crystal  theory  remark  formation energy [eV/atom]
amorphous Sb55Zn45 oxide  ML-r2SCAN+rVV10  a learned potential made the glass  -1.58
amorphous Zn71Ta12Sr11Si6 oxide  ML-r2SCAN+rVV10  a learned potential made the glass  -2.15
a-Ge$_{31}$Sb$_{10}$Si$_8$Te$_{51}$  ML-r2SCAN+rVV10  a learned potential made the glass  0.06
a-Al$_{78}$H$_7$N$_7$O$_8$ (density 2.507 g/cm³)  ML-r2SCAN+rVV10  a learned potential made the glass  -0.38
amorphous H59Al16N18C7 at 2.096 g/cm³  ML-r2SCAN+rVV10  a learned potential made the glass  -0.56
amorphous Fe49Al38La13 oxide  ML-r2SCAN+rVV10  a learned potential made the glass  -2.81
a-Si$_{0.62}$H$_{0.38}$ (density 1.839 g/cm³)  ML-r2SCAN+rVV10  a learned potential made the glass  0.19
a-Ga$_{0.8}$Ti$_{0.2}$O$_{1.6}$  ML-r2SCAN+rVV10  a learned potential made the glass  -2.29